Output of a DFT surrogate for materials that may not exist (not first-principles results)

When a film of Fe2P on AlSb(001) is calculated with ML-r2SCAN with HSE06 band edges (remark: this method failed a lab check), the electron barrier is 0.97 eV.

We ran ML-r2SCAN+rVV10 with HSE06 band edges on the CoSi2(111)/ML WSSe (Se side down) junction (remark: this method failed a lab check) and found that its electron barrier is 1.68 eV.

When Zr2SiN4 (space group P212121) is calculated with ML-r²SCAN (remark: without LO-TO splitting), the top optical phonon is 909 cm-1.

When C22H12N6NiS4 (space group P-1) is calculated with ML-r2SCAN+rVV10, the mean electron mass is 5.7 m_e.

We ran ML-r²SCAN on the (111) surface of Si2Ag6Hg6GeO15 (space group P21/c) and found that its ionization energy is 5.88 eV.

When monolayer MoSSe (S side down) on Ru(10-11) is calculated with ML-r2SCAN+rVV10, the unrelaxed work of separation is 1.85 J/m².

We ran ML-r2SCAN+rVV10 on Cu3Au(111)/SrHfO3(001) (remark: this method failed a lab check) and found that its work of separation is 1.11 J/m².

We ran ML-r²SCAN on a-SiO2/a-HfO2 (oxide layer: 75% Na + 25% La) (remark: a learned potential made the glass; this method failed a lab check; the HfO2 is largely crystalline) and found that its threshold shift is -1.415 V.

We ran ML-r²SCAN on the Cu8N3H8O2F11(100) surface (space group P1) and found that its surface energy is 0.27 J/m2.

We ran ML-r2SCAN, from the Fermi surface on Mg7Sc3Er2 (space group C2/m) and found that its mean plasma frequency is 2.80 eV.

When W diffusion via vacancies in Li2Cu4As3W5 (space group Imm2) (path: the easiest) is calculated with ML-r2SCAN on a learned potential's paths, the migration barrier is 2.95 eV.

We ran ML-r2SCAN+rVV10 on KRb8Sb4Au3 (space group R-3m) and found that its shear modulus is 8.0 GPa.